Rough figures, taken from calculations and perturbed at random.

For reference, the approximate r2SCAN+rVV10 unrelaxed work of adhesion for monolayer MoSSe (S side down) on TiSe2 is 0.4 J m-2.
The approximate HSE06 result for the binding energy of the complex (B_Al^{0} + Si_Al^{+} -> (B_Al–Si_Al)^{+}, isolated defects minus complex) of B on Al's site next to Si on Al's site in wurtzite AlN (P63mc) is about -0.46 eV.
The entry for a-Al2O3 covered by crystalline Be (remark: a learned potential made the glass) records the approximate r2SCAN unrelaxed W_sep as about 1.05 J m-2.
The Eb(sol–vac) (attraction positive) that approximate r2SCAN assigns to diffusion of aluminum-site molybdenum via aluminum vacancies in aluminium (Fm-3m, #225, fcc) is about 0.10 eV.
Here the upper limit of the migration energy within the (0 0 1) plane for bromine hopping between interstitial positions in indium gallium zinc oxide (P2/m, #10, ordered crystalline, q=+1) is given by approximate r2SCAN as 1.31 eV.
With the approximate r2SCAN+rVV10 functional, the interface separation energy for P63mc CdSe(10-10) on P63/mmc Na3P(0001) works out to about 1.17 J m-2.
Applied to Ca on Ga's site next to Zr on Ga's site in beta-Ga2O3 (C2/m), approximate HSE06 gives the binding energy of the complex (neutral pair from neutral constituents, isolated defects minus complex) as about 3.49 eV.
We report the approximate r2SCAN+rVV10 with HSE06 band edges VBO (film − the substrate) for LaScO3 (100)/BP (110) as -2.87 eV.
This section concerns magnesium at the silicon position complexed with aluminum at the silicon position in β-trisilicon tetranitride (P63/m, #176), whose trap depth Ec − Et (2−/3−) in approximate HSE06 is 3.20 eV.
We consider nitrogen at the oxygen position in hafnium zirconate (Pc, #7, atomically ordered alloy) (remark: the host may rearrange around N_O(+7); N_O(+7) may not be converged; the host may rearrange around N_O(+5); N_O(+5) may not be converged), for which the approximate HSE06 trap level Et − Ev (7+/5+) is 0.4 eV.
At the approximate r2SCAN level, the ΔE (substituting for Ge in Ge atomic layer 3, relative to the main interface site) for substitutional S on Ge or Si sites at the Si0.5Ge0.5/Ge(001) interface (areal density 1.55 × 10¹⁴ cm⁻²) (remark: the alloy is an ordered stand-in) is about 0.25 eV.
Going by approximate HSE06, the binding energy of the complex (neutral pair from neutral constituents, isolated defects minus complex) for interstitial hydrogen complexed with interstitial hydrogen in rhombohedral perovskite lanthanum aluminum oxide should be 3.9 eV.
The value we adopt for the approximate r2SCAN migration energy (Em) for three-dimensional transport of Li migration by the vacancy mechanism in ZnSe (F-43m, zinc-blende, on Zn's site, paired with a vacancy of Zn, charge -3) (remark: The guest and the vacancy have formal charges of one sign, so they may repel, and be kept together only by the definition) is 1.68 eV.
What does approximate HSE06 give for the migration energy (Em) for three-dimensional transport of arsenic hopping between interstitial positions in germanium (Fd-3m, #227, diamond-cubic, q=+1)? 0.09 eV.
